# Properties predicted by machine learning for materials that may not exist (not first-principles results)

Q: What does ML-hybrid DFT (HSE06) give for CaLaCuPO$_6$ (Pc)?
A: The reflectance in the transparent region below the gap is 0.099.

Task: estimate the ML-r2SCAN+rVV10 result for InAu$_2$Sb$_6$ (P$\bar{3}$1m).
Answer: cohesive energy 3.02 eV per atom

Q: What does ML-r2SCAN+rVV10 with HSE06 band edges give for an In substitutional on Cd in Cd$_3$TeS$_2$ (Fdd2) (in the growth limit that most favours this defect) (remark: further charges may be stable)?
A: The ΔE$_f$(q = 0) with the Fermi energy at the VBM is 0.45 eV.

Q: What does ML-DFT (r2SCAN) give for Sc3Pt5 (P4/mmm)?
A: The ε$_2$ at 1.5 eV excluding the intraband (Drude) term is 20.6.

Q: What does ML-r2SCAN+rVV10 give for Hg$_3$PoAu$_3$Br$_3$F$_{12}$ (Pna2$_1$) (300 K)?
A: The C$_V$/V is 2.02 MJ/(m³ K).

Q: What does ML-r2SCAN shifted to the HSE06 gap give for Y$_{10}$Ta$_4$O$_{25}$ (Pm)?
A: The index of refraction at 589 nm is 2.06.

Task: estimate the ML-r2SCAN+rVV10 result for Ta$_{0.54}$Te$_{0.46}$O$_{2.27}$ glass (remark: a learned potential made the glass).
Answer: average bond length d$_{avg}$ 1.956 Å

Task: estimate the ML-DFT (r2SCAN) result for a neutral missing Zr atom in MgZrN$_2$ (Pna2$_1$) (in the zirconium-rich limit).
Answer: change in net magnetisation 0.85 μB

Task: estimate the ML-DFT (r2SCAN) result for In$_2$Ga$_9$Al (P4/mmm).
Answer: ε$_2$ at 5 eV excluding the intraband (Drude) term 1.29

Task: estimate the ML-DFT (r2SCAN) result for H$_3$FeN$_2$ (Ibam) (300 K).
Answer: lattice thermal conductivity 9.9 W/m·K

Q: What does ML-r2SCAN+rVV10 give for MgBeS$_2$ (100) (Pnma)?
A: The predicted electronic band gap of the surface is 3.56 eV.

Task: estimate the ML-r2SCAN+rVV10 and r2SCAN result for MgP$_4$O$_6$Cl$_{10}$ (P$\bar{1}$).
Answer: frequency of the most intense IR-active phonon 965 cm^-1

Q: What does ML-DFT (r2SCAN) give for LaAu4Mn2 (Cmmm)?
A: The ε$_2$ at 2 eV excluding the intraband (Drude) term is 16.5.

Task: estimate the ML-DFT (r2SCAN) result for La$_3$Ni$_8$Ag (R3m).
Answer: spin polarisation at the Fermi level -29 %

Q: What does ML-r2SCAN+rVV10 give for HgF$_2$ (110) (Fm$\bar{3}$m) grown on BeO (10$\bar{1}$0) (P6$_3$mc)?
A: The interface dipole is -0.46 eV.

Q: What does ML-DFT (r2SCAN) give for YCu$_4$Si$_3$ (R$\bar{3}$m)?
A: The min. plasma freq. is 4.42 eV.